# Properties predicted by machine learning for known or invented materials

Mg8Cu4Pd9Pt3 (R-3m) was studied in ML-DFT-r2SCAN, where its average sound velocity equals 2.58 km/s. Within ML-DFT-r2SCAN, Y3Ga2Pd3In (Amm2) is found to have an average sound velocity of 2.30 km/s. Within ML-DFT-r2SCAN, SrZnCd2 (Amm2) is found to have an average sound velocity of 1.88 km/s. Within ML-DFT-r2SCAN, Zn(BF4)F (C2/c) is found to have an average sound velocity of 2.48 km/s. Within ML-DFT-r2SCAN, Hf3RuPd2 (P4/mmm) is found to have an average sound velocity of 2.16 km/s. Within ML-DFT-r2SCAN, Ta2Nb4GeBiC3 (R-3m) is found to have an average sound velocity of 3.02 km/s. Within ML-DFT-r2SCAN, Al10Ga2Cu3Pd5 (P4/mbm) is found to have an average sound velocity of 3.13 km/s. Within ML-DFT-r2SCAN, Nb2TiAuC (P4/mmm) is found to have an average sound velocity of 3.69 km/s. Within ML-DFT-r2SCAN, Ba5Ga3Cu2Ge4Au3 (R3m) is found to have an average sound velocity of 2.05 km/s. Ag2BiNi3O8 (P4_332) was studied in ML-r2SCAN+U, where its average sound velocity equals 2.54 km/s. Within ML-DFT-r2SCAN, NaY6Ga22Co2Ni3 (P6_3/mmc) is found to have an average sound velocity of 3.14 km/s. Within ML-r2SCAN+rVV10, MgZnCd2Se4 (I-42m) is found to have an average sound velocity of 2.12 km/s. La3In5 (Cmcm) was studied in ML-DFT-r2SCAN, where its average sound velocity equals 2.10 km/s. Within ML-DFT-r2SCAN, Yb9Pb2AuSeS2 (Cmmm) is found to have an average sound velocity of 1.98 km/s. K2Ca3Si3O10 (P-1) was studied in ML-DFT-r2SCAN, where its average sound velocity equals 4.20 km/s. NbMoGe4 (C2/m) was studied in ML-DFT-r2SCAN, where its average sound velocity equals 4.38 km/s. Ti2VZn3CoIr (P4/mmm) was studied in ML-DFT-r2SCAN, where its average sound velocity equals 3.18 km/s. Within ML-r2SCAN+rVV10, C8H10N4OS2 (P2_1) is found to have an average sound velocity of 2.05 km/s. Within ML-DFT-r2SCAN, Sr2Zn5Ge3 (P3) is found to have an average sound velocity of 2.85 km/s. Within ML-DFT-r2SCAN, Zr3Bi2 (C2/m) is found to have an average sound velocity of 2.42 km/s. Cr6Si (R-3m) was studied in ML-DFT-r2SCAN, where its average sound velocity equals 4.67 km/s. Ge22H42Si2 (P-1) was studied in ML-r2SCAN+rVV10, where its average sound velocity equals 1.70 km/s. Ag3Si (Imm2) was studied in ML-DFT-r2SCAN, where its average sound velocity equals 2.07 km/s. Ta12CuNi2Rh3 (P4/mmm) was studied in ML-DFT-r2SCAN, where its average sound velocity equals 2.70 km/s. Within ML-r2SCAN+U+rVV10, K3Rb3Fe2O5 (Cm) is found to have an average sound velocity of 2.07 km/s. CaIrBN (P4/nmm) was studied in ML-DFT-r2SCAN, where its average sound velocity equals 3.41 km/s. Ba2B2O5 (Pbca) was studied in ML-DFT-r2SCAN, where its average sound velocity equals 2.52 km/s. Within ML-DFT-r2SCAN, Ag2Mn3S6 (C2/m) is found to have an average sound velocity of 2.24 km/s. LaRh2Al8 (Pbam) was studied in ML-DFT-r2SCAN, where its average sound velocity equals 4.21 km/s. WTi3 (Pm-3n) was studied in ML-DFT-r2SCAN, where its average sound velocity equals 1.95 km/s. Within ML-DFT-r2SCAN, ScPt4ZnAl2 (R3m) is found to have an average sound velocity of 2.42 km/s. Within ML-r2SCAN+U, Ba2CaFeF6 (Fm-3m) is found to have an average sound velocity of 2.85 km/s.